ML estimates for known or invented materials.

ML-r2SCAN with HSE06's shift gives amorphous Al64P19W14Si3 oxide (remark: a learned potential made the glass; this method failed a lab check) a predicted E_Tauc of 4.57 eV. ML-r2SCAN with HSE06's shift gives amorphous Zr73Hf17Si10 oxide (remark: a learned potential made the glass; this method failed a lab check) a predicted E_Tauc of 5.19 eV. ML-r2SCAN with HSE06's shift predicts that non-crystalline titanium tantalum hafnium oxide (Ti₀.₇₁Ta₀.₁₈Hf₀.₁₁O₂.₀₉) (remark: a learned potential made the glass; this method failed a lab check) has a predicted E_Tauc of 4.12 eV. ML-r2SCAN with HSE06's shift gives non-crystalline hafnium indium strontium oxide (Hf₀.₅₇In₀.₃₇Sr₀.₀₆O₁.₇₅₅) (remark: a learned potential made the glass; this method failed a lab check) a predicted E_Tauc of 4.03 eV. ML-r2SCAN with HSE06's shift gives amorphous Ni89Al11 oxynitride with 20% N (remark: a learned potential made the glass; this method failed a lab check) a predicted E_Tauc of 3.34 eV. ML-r2SCAN with HSE06's shift predicts that non-crystalline Hf-Sr-O (cation ratio Hf:Sr = 83:17) (remark: a learned potential made the glass; this method failed a lab check) has a predicted E_Tauc of 5.54 eV. ML-r2SCAN with HSE06's shift gives non-crystalline Ge-Te-Se (20 at.% Te and 19 at.% Se, balance Ge) (remark: a learned potential made the glass; this method failed a lab check) a predicted E_Tauc of 0.42 eV. ML-r2SCAN with HSE06's shift predicts that non-crystalline Te-S-Si (28 at.% S and 10 at.% Si, balance Te) (remark: a learned potential made the glass; this method failed a lab check) has a predicted E_Tauc of 0.66 eV. ML-r2SCAN with HSE06's shift gives non-crystalline niobium hafnium tantalum oxide (Nb₀.₄Hf₀.₃₁Ta₀.₂₉O₂.₃₄₅) (remark: a learned potential made the glass; this method failed a lab check) a predicted E_Tauc of 4.37 eV. ML-r2SCAN with HSE06's shift gives non-crystalline As-Se-Si-In (37 at.% Se, 11 at.% Si and 4 at.% In, balance As) (remark: a learned potential made the glass; this method failed a lab check) a predicted E_Tauc of 1.36 eV. ML-r2SCAN with HSE06's shift predicts that amorphous Ni80P20 oxide (remark: a learned potential made the glass; this method failed a lab check) has a predicted E_Tauc of 4.51 eV. ML-r2SCAN with HSE06's shift predicts that non-crystalline hafnium lutetium titanium oxide (Hf₀.₆₈Lu₀.₂₁Ti₀.₁₁O₁.₈₉₅) (remark: a learned potential made the glass; this method failed a lab check) has a predicted E_Tauc of 4.42 eV. ML-r2SCAN with HSE06's shift gives non-crystalline Bi-Sb-Se (21 at.% Sb and 4 at.% Se, balance Bi) (remark: a learned potential made the glass; this method failed a lab check) a predicted E_Tauc of 0.63 eV. ML-r2SCAN with HSE06's shift gives non-crystalline (Lu₀.₇₆Y₀.₂₄)₂O₃ (remark: a learned potential made the glass; this method failed a lab check) a predicted E_Tauc of 5.01 eV. ML-r2SCAN with HSE06's shift gives non-crystalline Ge-S-Sn-Si (32 at.% S, 16 at.% Sn and 5 at.% Si, balance Ge) (remark: a learned potential made the glass; this method failed a lab check) a predicted E_Tauc of 0.56 eV. ML-r2SCAN with HSE06's shift predicts that non-crystalline hafnium aluminum yttrium zirconium oxide (Hf₀.₄₅Al₀.₂₇Y₀.₂₃Zr₀.₀₅O₁.₇₅) (remark: a learned potential made the glass; this method failed a lab check) has a predicted E_Tauc of 5.57 eV. ML-r2SCAN with HSE06's shift predicts that non-crystalline Se-Te-P (28 at.% Te and 14 at.% P, balance Se) (remark: a learned potential made the glass; this method failed a lab check) has a predicted E_Tauc of 0.98 eV. ML-r2SCAN with HSE06's shift predicts that amorphous Te52Bi24Al17Mo7 oxide (remark: a learned potential made the glass; this method failed a lab check) has a predicted E_Tauc of 3.64 eV. ML-r2SCAN with HSE06's shift predicts that non-crystalline calcium silicon oxide (Ca₀.₅₁Si₀.₄₉O₁.₄₉) (remark: a learned potential made the glass; this method failed a lab check) has a predicted E_Tauc of 6.20 eV. ML-r2SCAN with HSE06's shift predicts that non-crystalline silicon aluminum lanthanum yttrium oxide (Si₀.₅₅Al₀.₁₈La₀.₁₆Y₀.₁₁O₁.₇₇₅) (remark: a learned potential made the glass; this method failed a lab check) has a predicted E_Tauc of 6.56 eV. ML-r2SCAN with HSE06's shift predicts that non-crystalline silicon yttrium oxide (Si₀.₅₉Y₀.₄₁O₁.₇₉₅) (remark: a learned potential made the glass; this method failed a lab check) has a predicted E_Tauc of 6.42 eV. ML-r2SCAN with HSE06's shift gives a-Hf-Ga (14 at.% Ga, balance Hf) (remark: a learned potential made the glass; this method failed a lab check) a predicted E_Tauc of 2.62 eV. ML-r2SCAN with HSE06's shift predicts that non-crystalline Se-Si-Te (28 at.% Si and 2 at.% Te, balance Se) (remark: a learned potential made the glass; this method failed a lab check) has a predicted E_Tauc of 2.13 eV. ML-r2SCAN with HSE06's shift gives non-crystalline Se-Si-S (22 at.% Si and 17 at.% S, balance Se) (remark: a learned potential made the glass; this method failed a lab check) a predicted E_Tauc of 2.00 eV.